hexagonal Ba2Zn6Cu3 in P-62m, no. 189 by ML-r2SCAN -> percentage of solar radiation absorbed by an opaque slab 30 %
rhombohedral CaCuAu4Zn2 in R-3m, no. 166 by ML-r2SCAN -> percentage of solar radiation absorbed by an opaque slab 24 %